Estimated by a model fitted to DFT

compound & method & remark & W_sep [J m-2] \\
\hline
GaGeTe (0001) (R-3m)/SnF4 (001) (I4/mmm) interface & estimated r²SCAN+rVV10 & - & 0.21 \\
Sr (001)/TiSi (110) (FeB type) & estimated r²SCAN+rVV10 & this method has passed no lab check, and failed one on pairs that react & 1.53 \\
AgGaS2 (101) (I-42d)/ScF3 (110) (Pm-3m) interface & estimated r²SCAN+rVV10 & - & 0.71 \\
Im-3m Nb(100) on Fm-3m LaTe(100) & estimated r²SCAN+rVV10 & - & 2.06 \\